Predictions of a model fitted to DFT for possibly hypothetical materials.

BaCuSi2As3 (space group P2/m) by ML-r²SCAN shifted to the HSE06 gap -> optical birefringence (λ → ∞) 0.30
Er3Ni3Cu (space group Cmcm) by ML-DFT (r2SCAN) -> density of states at the Fermi level 0.579 per eV per atom